Values estimated by a neural network (not first-principles results):

ML-r2SCAN on a learned potential's paths predicts that V_Hf migration in BaHf4N6 in Cmmm (ion charge: 2, path: the easiest) has a migration barrier of 2.72 eV.
ML-r2SCAN on a learned potential's paths predicts that diffusion of interstitial Nb in Nb3Pt2 in I4/mmm (path: the easiest) has a migration barrier of 0.34 eV.
ML-HSE06 on a learned potential's paths gives V_Cl migration in Y5O4(SeO3)2Cl3 in C2/m (ion charge: -1, path: the easiest) a migration barrier of 0.75 eV.
ML-HSE06 on a learned potential's paths predicts that V_O migration in LuTaO4 in I-4m2 (ion charge: -2, path: the easiest) has a migration barrier of 0.68 eV.
ML-HSE06 on a learned potential's paths predicts that Li migration by the interstitial mechanism in Li2NpSnSe4 in P2/m (charge: 1, path: the easiest) has a migration barrier of 0.25 eV.
ML-r2SCAN on a learned potential's paths predicts that Pt migration by the interstitial mechanism in TmPtSn in P-62m (path: the easiest) has a migration barrier of 0.88 eV.
ML-r2SCAN on a learned potential's paths gives diffusion of interstitial C in Sc2CoPtC in P4/mmm (path: the easiest) a migration barrier of 1.20 eV.
ML-r2SCAN on a learned potential's paths predicts that V_In migration in InTaO4 in P2/c (ion charge: 3, path: the easiest) has a migration barrier of 2.39 eV.
ML-HSE06 on a learned potential's paths predicts that diffusion of interstitial vanadium in K4VP3O12 in P2221 (ion charge: 2, path: the easiest) has a migration barrier of 1.04 eV.
ML-r2SCAN+rVV10 on a learned potential's paths predicts that V_Se migration in Ir3Se4 in R-3m (path: the easiest) has a migration barrier of 2.21 eV.
ML-HSE06 on a learned potential's paths gives V_S migration in Cs4CuAu3Ge4S16 in Cmmm (ion charge: -2, path: the easiest) a migration barrier of 0.87 eV.
ML-HSE06 on a learned potential's paths predicts that diffusion of interstitial Ba in Ba5NbN5 in Pm (ion charge: 2, path: the easiest) has a migration barrier of 0.37 eV.
ML-r2SCAN on a learned potential's paths predicts that Sr migration by the vacancy mechanism in SrSc2O4 in Pnma (charge: 2, path: the easiest) has a migration barrier of 0.94 eV.
ML-r2SCAN on a learned potential's paths predicts that diffusion of interstitial Pt in ZrPtSi in Pnma (path: the easiest) has a migration barrier of 1.51 eV.
ML-r2SCAN on a learned potential's paths predicts that In migration by the interstitial mechanism in HoHIn in P-62m (path: the easiest) has a migration barrier of 0.30 eV.
ML-HSE06 on a learned potential's paths gives V_O migration in Li2MgHfO4 in P-4m2 (ion charge: -2, path: the easiest) a migration barrier of 0.94 eV.
ML-r2SCAN on a learned potential's paths gives V_Pb migration in PbSnO4 in I-4m2 (ion charge: 2, path: the easiest) a migration barrier of 1.93 eV.
ML-r2SCAN on a learned potential's paths gives V_O migration in Ba12Al14O33 in I-4 (ion charge: -2, path: the easiest) a migration barrier of 1.00 eV.
ML-r2SCAN on a learned potential's paths gives diffusion of interstitial Au in YV2Sn9Ge3Au in Cmmm (path: the easiest) a migration barrier of 0.49 eV.
ML-HSE06 on a learned potential's paths gives diffusion of interstitial Te in CuAsTe2 in Cc (ion charge: 3, path: the easiest) a migration barrier of 0.28 eV.
ML-r2SCAN+rVV10 on a learned potential's paths gives diffusion of interstitial Cu in Cu2MgGeTe4 in I-4 (path: the easiest) a migration barrier of 0.19 eV.
ML-r2SCAN on a learned potential's paths gives Zn migration by the vacancy mechanism in Zn3P2 in Ia-3 (path: the easiest) a migration barrier of 0.78 eV.
ML-r2SCAN on a learned potential's paths predicts that C migration by the vacancy mechanism in Ti2Co6BC2 in P3 (path: the easiest) has a migration barrier of 2.29 eV.
ML-r2SCAN on a learned potential's paths predicts that V_Mo migration in hcp Mo (path: the easiest) has a migration barrier of 1.24 eV.
ML-r2SCAN on a learned potential's paths predicts that V_Cu migration in Cu3Ba in Pm-3m (path: the easiest) has a migration barrier of 0.57 eV.
ML-r2SCAN on a learned potential's paths predicts that V_O migration in La10Ti8O3 in P6/mmm (path: the easiest) has a migration barrier of 2.15 eV.
ML-HSE06 on a learned potential's paths predicts that Mg migration by the vacancy mechanism in MgSiN2 in Pna21 (charge: 2, path: the easiest) has a migration barrier of 0.62 eV.
ML-HSE06 on a learned potential's paths predicts that V_Cs migration in Cs2Ir(NO)F5·2H2O in P21/c (ion charge: 1, path: the easiest) has a migration barrier of 0.49 eV.
ML-HSE06 on a learned potential's paths predicts that diffusion of interstitial Nb in Li3NbSe4 in Pmn21 (ion charge: 2, path: the easiest) has a migration barrier of 0.94 eV.
ML-r2SCAN on a learned potential's paths gives V_Lu migration in cubic Lu2O3 (ion charge: 3, path: the easiest) a migration barrier of 2.50 eV.
ML-HSE06 on a learned potential's paths predicts that V_H migration in C14H19NO in P21 (ion charge: 1, path: the easiest) has a migration barrier of 0.61 eV.
ML-r2SCAN on a learned potential's paths predicts that V_O migration in CdCuO2 in P4/mmm (path: the easiest) has a migration barrier of 1.01 eV.